Surrogate-model predictions

Compound, Method, Remark, Work of separation [J/m²]
AlB2-type YSi2(11-20)/rhombohedral SrCN2(01-12), ML-predicted r2SCAN+rVV10, this method failed a lab check: work of separation, 0.87
bcc Cr(100)/monoclinic Ir4Si5(001), ML-predicted r2SCAN+rVV10, -, 3.81
hexagonal Nb5N6(10-10)/tetragonal Nb5Si3(100), ML-predicted r2SCAN+rVV10, -, 4.4
tetragonal CoGa3(100)/cubic LaTe(100), ML-predicted r2SCAN+rVV10, -, 1.72
rhombohedral B(01-12)/tetragonal SrO2(001), ML-predicted r2SCAN+rVV10, -, 4.47
hexagonal TaSi2(10-10)/cubic Mg2Sn(110), ML-predicted r2SCAN+rVV10, this method failed a lab check: work of separation, 1.86
Pm-3m SrTl(110) on Pm-3m ScAl3(110), ML-predicted r2SCAN+rVV10, -, 1.8
hexagonal Ta3AlC2(0001)/cubic CeO2(110), ML-predicted r2SCAN+rVV10, this method failed a lab check: work of separation, 2.88